Learned estimates of DFT results for materials that may not exist.

| formula | method | density [g/cm³] |
|---|---|---|
| amorphous Si63Y37 oxynitride with 23% N | an ML model of a learned potential | 3.63 |
| amorphous Ga23Ge19Te51Se7 | an ML model of a learned potential | 5.13 |
| melt-quenched amorphous Al$_{20.5}$La$_{13.9}$Ta$_{2.3}$Si$_{1.9}$O$_{61.3}$ | an ML model of a learned potential | 4.72 |
| melt-quenched amorphous silicon-arsenic-selenium-sulfur (5 at.% Si, 52 at.% As, 11 at.% Se and 32 at.% S) | an ML model of a learned potential | 3.47 |
| melt-quenched amorphous silicon-antimony-selenium (7 at.% Si, 17 at.% Sb and 76 at.% Se) | an ML model of a learned potential | 4.46 |
| melt-quenched amorphous Si$_{17.4}$Mg$_{14.6}$Sc$_{7.5}$O$_{60.6}$ | an ML model of a learned potential | 2.83 |
| amorphous Al46Sc38Si16 oxide | an ML model of a learned potential | 3.16 |
| melt-quenched amorphous silicon-tellurium-selenium-sulfur (19 at.% Si, 28 at.% Te, 44 at.% Se and 9 at.% S) | an ML model of a learned potential | 3.86 |
| melt-quenched amorphous Si$_{14.7}$Ta$_{10.4}$Y$_{10.8}$O$_{49.4}$N$_{14.8}$ | an ML model of a learned potential | 5.20 |
| amorphous As18S44Se38 | an ML model of a learned potential | 3.25 |
| amorphous zinc-gallium-germanium (85 at.% Zn, 9 at.% Ga and 6 at.% Ge) | an ML model of a learned potential | 4.49 |
| amorphous Si52Sc41Mg7 oxide | an ML model of a learned potential | 2.88 |
| melt-quenched amorphous Si$_{34.5}$La$_{1.8}$O$_{47.8}$N$_{15.9}$ | an ML model of a learned potential | 2.71 |
| amorphous Ta51S49 oxide | an ML model of a learned potential | 4.79 |
| melt-quenched amorphous La$_{27.3}$Ta$_{9.1}$O$_{63.6}$ | an ML model of a learned potential | 6.09 |
| amorphous As48Se52 | an ML model of a learned potential | 4.26 |
| amorphous Sb22Ga12Se66 | an ML model of a learned potential | 5.02 |
| amorphous Ti82Sb10Ta8 oxide | an ML model of a learned potential | 4.65 |
| melt-quenched amorphous Si$_{25.2}$Sr$_{16.1}$O$_{42.8}$N$_{15.8}$ | an ML model of a learned potential | 3.45 |
| amorphous Ge21Si12Te67 | an ML model of a learned potential | 4.91 |
| melt-quenched amorphous silicon-tellurium-selenium (20 at.% Si, 34 at.% Te and 46 at.% Se) | an ML model of a learned potential | 4.09 |
| amorphous La65Sr21Si14 oxide | an ML model of a learned potential | 5.33 |
| amorphous Ge19Si13Te52Se16 | an ML model of a learned potential | 4.62 |
| melt-quenched amorphous Si$_{32.7}$Y$_{2.1}$O$_{58.7}$N$_{6.5}$ | an ML model of a learned potential | 2.47 |